## junction between AlSb₀.₁₈₇₅As₀.₈₁₂₅ and In₀.₅Al₀.₂₅Ga₀.₂₅As₀.₈₇₅Sb₀.₁₂₅ on a (001) In₀.₃₇₅Ga₀.₆₂₅As substrate
ML-HSE06 + SOC results
remark: this method failed a lab check
ΔE_v (AlAs₀.₈₁₂₅Sb₀.₁₈₇₅ relative to In₀.₅Al₀.₂₅Ga₀.₂₅As₀.₈₇₅Sb₀.₁₂₅): -0.4 eV

## InAs0.0625P0.9375/Cd0.6875Mg0.3125S0.9375Te0.0625 on InP(001)
ML-HSE06 + SOC results
remark: this method failed a lab check
ΔE_v (InAs₀.₀₆₂₅P₀.₉₃₇₅ relative to Cd₀.₆₈₇₅Mg₀.₃₁₂₅S₀.₉₃₇₅Te₀.₀₆₂₅): 0.8 eV